Estimates for ideal, clean interfaces

surrogate r2SCAN+rVV10 run on LaMg2(100) on a Ti8C5(01-12) substrate finished: work of separation = 2.2 J/m²